Note: every value here is a machine-learned estimate of the named method's result; none was calculated or measured. Some random noise has been added.

For the E$_{b}$ (positive if bound) for neutral pair from neutral constituents for Ga on Ge's site next to Sn on Si's site in zinc-blende SiGe (F-43m, an ordered alloy), the surrogate HSE06 value is about 0.2 eV.
At the surrogate r2SCAN level, the relaxed work of separation (impurity left on the energetically preferred surface) for CuPd(110) bonded to ZnGa₂O₄(001) with a sheet density of 2.9e14 N atoms per cm² in between (remark: not checked against measurements) is about 0.81 J m⁻².
Density functional theory with surrogate r2SCAN puts the segregation energy (best interface site versus semiconductor bulk, negative values favour pile-up) for an interface between K (bcc) and Si(111) containing one Se atom in place of a host Si atom (remark: an idealized interface) at -2.6 eV.
This section concerns an extra Nb atom between lattice sites sitting between the PtSi (MnP type) film and the Ge(110) surface (remark: an idealized interface), whose dopant segregation energy (positive if the dopant prefers the semiconductor interior to every interface site) in surrogate r2SCAN is -2.7 eV.
The surrogate r2SCAN prediction for the interfacial segregation energy (energy at the preferred interface site, taking the semiconductor interior as zero) of interstitial Na at the interface of Er₂Pt on SiGe(110) (remark: an idealized interface) is -0.9 eV.
Our surrogate r2SCAN estimate of the dopant segregation energy (best interface site relative to the semiconductor interior, negative if the interface is preferred) for the Na_i defect at the interface that Ge(111) forms with WGe₂ (remark: an idealized interface) is about -0.37 eV.
The surrogate HSE06 result for the neutral-interstitial binding energy of the defect in Ge made by adding an interstitial vanadium atom to a vacancy decorated with two C on adjacent substitutional sites is about 4.8 eV.
Property: relaxed adhesion energy (work per area to split the interface, minimized over which surface keeps the impurity); system: Cu(111)/ε-TaN-structured TaN(112̄0) with Si at 11.5 atoms per nm² between film and substrate (remark: this method has passed no lab check, and failed one on pairs that react); surrogate r2SCAN+rVV10 value: about 1.9 J m⁻².
The surrogate r2SCAN+rVV10 impurity-modified work of separation for ZrC(001) covered first with an amount of H equivalent to 0.75 ML and then with Al₃Sc(111) (remark: this method has passed no lab check, and failed one on pairs that react) is 1.6 J m⁻².
